Please note that all values here are machine-learned estimates of the indicated method's results, not actual calculations or measurements. Some random noise has been added.

If surrogate HSE06 is used for a single S atom replacing Ge adjacent to Pd on the Ge sublattice in SiGe, ordered as zinc blende (the real alloy is random), the resulting binding energy (energy released when two neutral defects form a neutral pair) is 1.7 eV.
Going by surrogate r2SCAN, the segregation energy per atom (most stable interface position minus a position inside the semiconductor) for Bi at a site normally held by Si at the SiGe(110) face beneath a layer of RhSi (FeSi type) (remark: an idealized interface) should be about -1.4 eV.
Note on the Fe_i defect where YB2 (relaxed from COD 1510853) meets Si(111) (remark: an idealized interface): interfacial segregation energy (energy at the preferred interface site, taking the semiconductor interior as zero) with surrogate r2SCAN is about -1.71 eV.
In the surrogate HSE06 description of Sn occupying one Si site adjacent to substitutional Ru on the Si site in SiGe, ordered as zinc blende (the real alloy is random) (remark: all defects neutral), the defect-pair binding energy is about 0.2 eV.
The value we adopt for the surrogate HSE06 binding energy (drop in energy from two distant neutral defects to one neutral pair) of SiGe with Mn at an interstitial site sitting right next to the Zr_Si substitutional defect is about 1.26 eV.
Modelling the Cd(0001)/B-ended aluminium diboride-type AlB2(0001) boundary decorated with S at an areal density of 11.0 nm^-2 (remark: this method has passed no lab check, and failed one on pairs that react) with surrogate r2SCAN+rVV10, one finds that the interfacial work of separation (both surfaces relaxed, impurity retained by the one that binds it more strongly) is 0.19 J/m².
Using surrogate HSE06, we find that the binding energy (drop in energy from two distant neutral defects to one neutral pair) for substitutional Cd on the Ge site and substitutional La on the Ge site side by side in Ge is 1.5 eV.
For the Ni(001)/rutile-type RuO2(110) junction incorporating S at 2.6 atoms per nm² (remark: this method has passed no lab check, and failed one on pairs that react), the surrogate r2SCAN+rVV10 relaxed interfacial work of separation is about 1.7 J/m2.
In the surrogate HSE06 description of a single Ru atom replacing Si and As substituting for Si on neighbouring sites in silicon, the complex binding energy (sum of the two neutral formation energies minus that of the neutral pair) is 1.22 eV.
According to surrogate HSE06, the pair binding energy for SiGe, ordered as zinc blende (the real alloy is random) with O at a site normally held by Si sitting right next to an extra Sc atom between lattice sites (remark: all defects neutral) equals about 2.6 eV.
